Neural-network predictions for possibly hypothetical materials (not simulated directly).

ML-r²SCAN predicts that monoclinic TiNi₈Ga₃ (space group Pm) has an imaginary relative permittivity (2nk) at 633 nm of 23.4.
ML-r²SCAN predicts that Y6SeP2S3 (space group C2/m) has an imaginary relative permittivity (2nk) at 633 nm of 1.6.
ML-r²SCAN gives tetragonal Y₄MgS₅ (space group I4/m) an imaginary relative permittivity (2nk) at 633 nm of 3.9.
ML-r²SCAN gives hexagonal Rh₄Pt₂La (space group P6₃cm) an imaginary relative permittivity (2nk) at 633 nm of 25.8.
ML-r²SCAN predicts that YMnAl11 (space group C2/m) has an imaginary relative permittivity (2nk) at 633 nm of 32.9.
ML-r²SCAN gives orthorhombic Ru₆Ag (space group Immm) an imaginary relative permittivity (2nk) at 633 nm of 44.7.
ML-r²SCAN predicts that tetragonal Y₃Mn₂Fe₃Ge₆Ru (space group I4̄m2) has an imaginary relative permittivity (2nk) at 633 nm of 17.6.
ML-r²SCAN gives orthorhombic Zr₃Sc₆Ta₅In₄Ge₂ (space group Cmc2₁) an imaginary relative permittivity (2nk) at 633 nm of 19.6.
ML-r²SCAN predicts that orthorhombic Sn₄Au₃In (space group Immm) has an imaginary relative permittivity (2nk) at 633 nm of 22.6.
ML-r²SCAN predicts that orthorhombic TaRu₆Al₅ (space group Immm) has an imaginary relative permittivity (2nk) at 633 nm of 9.2.
ML-r²SCAN gives Ni3AlGa2 (space group P6/mmm) an imaginary relative permittivity (2nk) at 633 nm of 13.2.
ML-r²SCAN predicts that monoclinic ScLa₂Pd₂Zn₂ (space group C2/m) has an imaginary relative permittivity (2nk) at 633 nm of 15.5.
ML-r²SCAN predicts that Ga2Co2Cu9Pt3 (space group P-4m2) has an imaginary relative permittivity (2nk) at 633 nm of 19.2.
ML-r²SCAN gives AgIrLa3 (space group P21/m) an imaginary relative permittivity (2nk) at 633 nm of 13.7.
ML-r²SCAN predicts that Au2GaSn (space group P21/m) has an imaginary relative permittivity (2nk) at 633 nm of 23.5.
ML-r²SCAN predicts that hexagonal Ca₇Al₃P₂ (space group P6̄m2) has an imaginary relative permittivity (2nk) at 633 nm of 11.3.